Estimates, from a fitted model

# ML-estimated cell parameter a [Å]; ML-estimated bulk modulus [gigapascals]
hexagonal CuPtAu intermetallic (P63/mmc): 3.18 200
cubic CaTi4(MnO4)3 (Im-3): 7.0 197
tetragonal PrPt4Mg2 intermetallic (I4/mmm): 6.12 132
hexagonal Ta8AgAl5 intermetallic (P63/mmc): 6.5 182
rhombohedral Mn0.88Ca0.12TiO3 (manganese calcium titanium oxide) (R-3): 5.58 182
Zn0.98Cr2Cu0.02S4 (Fd-3m): 10.2 95
tetragonal K5YbW4O16 (potassium ytterbium tungsten oxide) (I41/a): 9.5 52
tetragonal BaTe1.71Co0.29As2 (I4/mmm): 6.6 35.2
cubic ZrMnCl6 (zirconium manganese chloride) (Fm-3m): 8.8 15.8
Nd4TlNi (F-43m): 11.7 46.3
tetragonal CaMnSbF (P4/nmm): 4.20 50
tetragonal Li11Sm12Fe3O28 (lithium samarium iron oxide) (P4/mbm): 7.1 123
hexagonal EuGdNi intermetallic (P-62m): 8.0 39.7
cubic FePtNiPd intermetallic (Fm-3m): 4.05 201
cubic TbBe13 intermetallic (Fm-3c): 9.8 117
LuNi (Pm-3m): 3.33 98
Ba0.47Eu0.53TiO3 (Pm-3m): 3.91 168
AgGa1.5In3.5Se8 (P-42m): 5.73 36.9
tetragonal Cu8Pt5O4S16N8 (P42/mmc): 7.2 44.5
tetragonal Nb5Ni4Sb4 (niobium nickel antimonide) (I4/m): 8.5 140
cubic LaCr4As12 (lanthanum chromium arsenide) (Im-3): 9.0 98
trigonal Yb2WO2 (ytterbium tungsten oxide) (P-3m1): 4.07 138
V2As0.11CSi0.89 (P63/mmc): 3.01 201
cubic AgH2ClO (Pm-3m): 4.79 30.8
tetragonal Ta5Ge3 (tantalum germanide) (I4/mcm): 7.7 210
trigonal Ba3Ta2Zn0.87Cd0.13O9 (P-3m1): 5.80 142
cubic NbPdPt2 intermetallic (Fm-3m): 3.89 247
cubic Y6Ga4Ni13 intermetallic (Im-3m): 7.9 112
tetragonal AlErSeCl4 (I-4): 11.8 19.1
tetragonal HfCuGeP (P4/nmm): 3.61 142
hexagonal Hg0.9Cu0.1S (mercury copper sulfide) (P63mc): 7.8 57
hexagonal HoPtGe (holmium platinum germanide) (P-62c): 7.2 138